A fitted model's guesses for materials that may not exist

According to ML-r2SCAN+rVV10 with HSE06 band edges, single-layer ZrS2 in contact with Cu(100) (remark: this method failed a lab check) has a Schottky barrier to the conduction band of 0.4 eV. According to ML-r2SCAN+rVV10 with HSE06 band edges, single-layer WSi2N4 in contact with NbSe2 (remark: this method failed a lab check) has a Schottky barrier to the conduction band of 2.4 eV. According to ML-r2SCAN+rVV10 with HSE06 band edges, single-layer HfS2 in contact with ZrC(100) (remark: this method failed a lab check) has a Schottky barrier to the conduction band of 0.2 eV. According to ML-r2SCAN+rVV10 with HSE06 band edges, single-layer Bi2Te3 in contact with TaS2 (remark: this method failed a lab check) has a Schottky barrier to the conduction band of 0.5 eV.